Approximate values from a learned model for materials that may not exist (not simulated directly)

Formula; Symmetry; Theory; Optical dielectric constant calculated with r2SCAN
Ca2AgIrO6; P1; ML-r2SCAN meta-GGA; 11.9